Neural-network predictions for real and hypothetical materials

With ML-DFT-r2SCAN, we obtain for the (110) face of cubic CaF2 in Fm-3m (from the bulk band edges) an IP of 7.81 eV.
With ML-PBEsol + SOC, we obtain for Y2AuO2 in I4/mmm an intrinsic resistivity at 300 K of 34.5 μΩ-cm.
Calculations on the (2-1-11) surface of CsTi2SbO6 in P-3 (from the bulk band edges) with ML-DFT-HSE06 yield an IP of 6.41 eV.
Calculations on trigonal SrHg2Ge6O12N2 in P-3 with ML-DFT-r2SCAN yield a total (electronic + ionic) dielectric constant of 10.4.
With ML-PBEsol + SOC, we obtain for NbCoNi in Cmcm an intrinsic resistivity at 300 K of 52 μΩ-cm.
With ML-r²SCAN+rVV10, we obtain for Pm-3m ScAl3(100) on Pbcn W2C(101) (remark: this method failed a lab check) an ideal work of separation (W_sep) of 3.84 J/m^2.
With ML-r²SCAN+rVV10, we obtain for Sr3Bi2 in P-3m1 (at 300 K) an isotopically pure κ_ph of 1.10 W m-1 K-1.
Calculations on melt-quenched amorphous Mo46Co43B11 with ML-DFT-r2SCAN (remark: a learned potential made the glass) yield a density ρ of 9.40 g cm⁻³.